Surrogate-model predictions

crystal	theory	remark	result
I4/mmm In(101) on a Pmn2_1 WTe2(001) substrate	ML-predicted r2SCAN+rVV10	-	interface separation energy 0.48 J m⁻²
P2_1/m Ta2Se3(10-1) on a Cmcm ScGe2(021) substrate	ML-predicted r2SCAN+rVV10	-	interface separation energy 0.59 J m⁻²
C2/m Pt3Si(11-1) on I4/mcm Co2B(110)	ML-predicted r2SCAN+rVV10	-	interface separation energy 4.16 J m⁻²
Ca(111) on TiSi(110) (FeB structure)	ML-predicted r2SCAN+rVV10	this method has passed no lab check, and failed one on pairs that react	work of interfacial separation per unit area 1.85 J m⁻²
Cmcm HfGe2(010) on a P4/nmm BiOCl(001) substrate	ML-predicted r2SCAN+rVV10	this method failed a lab check: work of separation	interface separation energy 1.09 J m⁻²
Fm-3m Cs2PbCl6(100) on I-42d AgGaTe2(110)	ML-predicted r2SCAN+rVV10	-	interface separation energy 0.16 J m⁻²
Pm-3n Nb3Sn(110) on Pm-3m TbHg(100)	ML-predicted r2SCAN+rVV10	-	interface separation energy 3.3 J m⁻²
Fd-3m YRh2(110) on a Fm-3m CaF2(110) substrate	ML-predicted r2SCAN+rVV10	this method failed a lab check: work of separation	interface separation energy 1.19 J m⁻²
R-3m Pt3Te4(0001) on R-3m TlBiS2(0001)	ML-predicted r2SCAN+rVV10	this method failed a lab check: work of separation	interface separation energy 0.34 J m⁻²
Cmmm Ta5B6(010) on Pnma Cd2GeAs4(001)	ML-predicted r2SCAN+rVV10	this method failed a lab check: work of separation	interface separation energy 2.02 J m⁻²
Pm-3m ScRh3(110) on an Im-3m Nb(100) substrate	ML-predicted r2SCAN+rVV10	-	interface separation energy 5.2 J m⁻²
Fm-3m Cu(110) on Pnnm Zr2Se(110)	ML-predicted r2SCAN+rVV10	-	interface separation energy 3.16 J m⁻²
Fd-3m Si(100) on an I4/mcm KN3(001) substrate	ML-predicted r2SCAN+rVV10	-	interface separation energy 0.9 J m⁻²
I4/mcm Zr2Si(211) on Pm-3m PdCu3(110)	ML-predicted r2SCAN+rVV10	-	interface separation energy 3.59 J m⁻²
Fm-3m TiC(100) on a Cmcm CaTi2O4(001) substrate	ML-predicted r2SCAN+rVV10	-	interface separation energy 2.02 J m⁻²
P4/nmm ZrS(001) on Fd-3m PrPt2(110)	ML-predicted r2SCAN+rVV10	-	interface separation energy 1.46 J m⁻²
I4/m Nb4N5(100) on a Pm-3m LaPd3(100) substrate	ML-predicted r2SCAN+rVV10	-	interface separation energy 2.32 J m⁻²
Pm-3m YAg(111) on a P-3m1 SrMg2As2(0001) substrate	ML-predicted r2SCAN+rVV10	this method failed a lab check: work of separation	interface separation energy 1.44 J m⁻²
I4/mmm TiAl3(001) on I4/mmm WSi2(001)	ML-predicted r2SCAN+rVV10	-	interface separation energy 3.62 J m⁻²
P21/c As2Se3(010) on Pm-3m Ca3SnO(110)	ML-predicted r2SCAN+rVV10	-	interface separation energy 1.35 J m⁻²
CuAu(101)/BaF2(111) interface	ML-predicted r2SCAN+rVV10	this method failed a lab check: a work of adhesion's change between two substrates	work of interfacial separation per unit area 0.47 J m⁻²
Pm-3m ZrRh3(110) on a Pm-3m FeCo(110) substrate	ML-predicted r2SCAN+rVV10	-	interface separation energy 4.4 J m⁻²
P-3m1 HfS2(0001) on a Pnma SrCaGe(001) substrate	ML-predicted r2SCAN+rVV10	-	interface separation energy 0.93 J m⁻²
I4/m Nb21S8(110) on Im-3m Ta(110)	ML-predicted r2SCAN+rVV10	-	interface separation energy 4.31 J m⁻²
Na(110)/rutile-type SiO2(110) interface	ML-predicted r2SCAN+rVV10	this method failed a lab check: a work of adhesion's change between two substrates	work of interfacial separation per unit area 0.97 J m⁻²
Pm-3m YAg(100) on an I-42d ZnSnAs2(110) substrate	ML-predicted r2SCAN+rVV10	this method failed a lab check: work of separation	interface separation energy 2.64 J m⁻²
P6_3/mmc Re(0001) on a Pnma NiSi(001) substrate	ML-predicted r2SCAN+rVV10	-	interface separation energy 4.17 J m⁻²
P6_3/mmc Ti2AlN(0001) on an I-42m Zr3GeO8(103) substrate	ML-predicted r2SCAN+rVV10	this method failed a lab check: work of separation	interface separation energy 3.92 J m⁻²
P6_322 Ni3N(0001) on a P6_3/mmc RhTe(10-10) substrate	ML-predicted r2SCAN+rVV10	-	interface separation energy 2.27 J m⁻²
P6/mmm La10Si8O3(10-10) on a Fm-3m YB12(111) substrate	ML-predicted r2SCAN+rVV10	-	interface separation energy 3.1 J m⁻²
I4/mcm Zr2Si(001) on a Fm-3m Co2FeGa(100) substrate	ML-predicted r2SCAN+rVV10	-	interface separation energy 4.6 J m⁻²
Pm-3m LuPd(111) on a P4/nmm LaCuOS(101) substrate	ML-predicted r2SCAN+rVV10	this method failed a lab check: work of separation	interface separation energy 1.91 J m⁻²